{"formula": "La₂SiAl₃", "sg": "Pm, #6", "xc": "ML-DFT-r2SCAN", "interband ε2 (1.5 eV)": 25.4}